In place of calculations or measurements, all entries below give a machine-learned model's estimate of what the named method would yield. Some random noise has been added.

The entry for Nb on Ge's site next to Pd on Ge's site in diamond-cubic Ge (Fd-3m) records the surrogate HSE06 hybrid DFT binding energy (positive if they attract) (between neutral defects) as about 1.39 eV.
Applied to a complex of lithium on the silicon site and a gold interstitial defect in zinc-blende GeSi (ordered alloy phase), surrogate HSE06 hybrid DFT gives the binding energy (positive if they attract) (between neutral defects) as 3.4 eV.
Note on Cd on Ge's site next to interstitial S in zinc-blende SiGe (F-43m, an ordered alloy): binding energy (positive if they attract) (between neutral defects) with surrogate HSE06 hybrid DFT is 1.4 eV.
According to surrogate HSE06 hybrid DFT, the binding energy (positive if they attract) (between neutral defects) for substitutional Hf adjacent to substitutional Pd (Hf_{Ge}–Pd_{Ge}) in α-germanium equals about 1.7 eV.
The surrogate HSE06 hybrid DFT data give the binding energy (positive if they attract) (between neutral defects) for Cl on Ge's site next to Pd on Ge's site in diamond-cubic Ge (Fd-3m) as 1.9 eV.
Result for the Hf$_\text{i}$–v$_\text{Ge}$ pair in diamond-cubic germanium, surrogate HSE06 hybrid DFT level, binding energy of the complex (neutral defects, energy released on pairing): about 2.6 eV.
Modelling Cl at an interstitial site attached to the dopant-decorated vacancy CV in diamond-cubic Ge with surrogate HSE06 hybrid DFT, one finds that the interstitial trapping energy (energy before capture minus energy after, neutral charge states throughout) is 3.11 eV.
The table lists the surrogate HSE06 hybrid DFT interstitial binding energy (relative to the existing neutral cluster and a distant neutral interstitial, positive if bound) for silicon-I containing Ta at an interstitial site attached to the Ga2V complex as 2.16 eV.
The surrogate HSE06 hybrid DFT functional places the stepwise interstitial binding energy for a complex of one vacancy and one As on adjoining lattice sites in Si after capturing a single Co interstitial (remark: all defects neutral) at 3.8 eV.
This section concerns In on Ge's site next to interstitial Cr in zinc-blende SiGe (F-43m, an ordered alloy), whose binding energy (positive if they attract) (between neutral defects) in surrogate HSE06 hybrid DFT is about 1.7 eV.
The surrogate HSE06 hybrid DFT number for the total vacancy-dopant binding energy of a vacancy decorated with three Sn and one Bi on adjacent substitutional sites in silicon-I (remark: all defects neutral) is about 4.4 eV.
For Ru$_{\mathrm{i}}$-Br$_{\mathrm{Ge}}$ in diamond-cubic germanium, we find the surrogate HSE06 hybrid DFT association energy (neutral defects, > 0 is attractive) to be 2.5 eV.
The surrogate HSE06 hybrid DFT prediction for the Eb for neutral pair from neutral constituents (> 0 is attractive) of a Bi–Pd defect pair (BiSi–PdSi) in zinc-blende SiGe (F-43m, alloy in an ordered configuration) is 1.3 eV.
For a substitutional barium dopant paired with a substitutional gold dopant in diamond cubic silicon (#227), we find the surrogate HSE06 hybrid DFT binding energy of the complex (isolated defects minus complex) for neutral defects to be 1.94 eV.
In the case of the Ca–B complex (Ca_Ge–B_Ge) in Ge, the association energy (energy cost of separating the pair) for neutral pair from neutral constituents from surrogate HSE06 hybrid DFT is about 0.89 eV.
Evaluating the pairing energy (energy released on pairing) for neutral defects for Hf on Ge's site next to Ni on Ge's site in zinc-blende SiGe (F-43m, an ordered alloy) with surrogate HSE06 hybrid DFT gives 0.88 eV.
